Machine-learning estimates for materials that may not exist (not simulated directly).

crystal & space group & method & hole mass [m_e] \\
\hline
tetragonal Ag$_2$YAlTe$_4$ & I$\bar{4}$ & ML-r2SCAN+rVV10 & 1.05 \\
tetragonal Rb$_4$FePCl$_{12}$ & P4/mmm & ML-r2SCAN+U+rVV10 & 2.21 \\
monoclinic SnTeS & P2$_1$/c & ML-r2SCAN+rVV10 & 0.98 \\
CaWO4·5H2O & P-1 & ML-r2SCAN+rVV10 & 17.2 \\